Neither calculated nor measured, every value below is a machine-learned model's estimate of what the named method would find. Some random noise has been added.

For a vacant site bordered by two In and one Sn in substitutional positions in germanium (remark: all defects neutral), the ML-estimated HSE06 total binding energy is about 2.71 eV.
The value we adopt for the ML-estimated HSE06 total association energy (energy released when the vacancy and all dopants come together, all species neutral) of the dopant-decorated vacancy Bi3BeV in germanium is 6.0 eV.
Checked the ML-estimated HSE06 neutral-state binding energy for a complex of substitutional Ag and an extra Cr atom between lattice sites at nearest-neighbour separation in silicon and got about 2.3 eV.
For the neutral-interstitial binding energy for a monovacancy with three N substituted in its first shell in germanium with an extra Ni atom between lattice sites attached, the ML-estimated HSE06 value is 1.18 eV.
The ML-estimated HSE06 result for the neutral-pair binding energy (positive when the pair is more stable than its separate neutral parts) of the Ni_i defect in the first coordination shell of substitutional Br in silicon is about 1.5 eV.
When a pair of adjacent defects in SiGe, ordered as zinc blende (the real alloy is random) comprising the V_Si defect and the Co-on-Si substitution is treated with ML-estimated HSE06, the pair stabilization energy (energy saved by combining two neutral defects into a neutral complex) is 0.39 eV.
Within ML-estimated HSE06, the pair binding strength (energy by which the neutral pair lies below its separate neutral constituents) for the Mg_Ge substitutional defect directly beside Sc on the Ge sublattice in SiGe, ordered as zinc blende (the real alloy is random) comes to 1.0 eV.
[ML-estimated HSE06] The pair stabilization energy (energy saved by combining two neutral defects into a neutral complex) for one Nb atom in an interstitial position with interstitial W as its nearest neighbour in germanium is 1.85 eV.
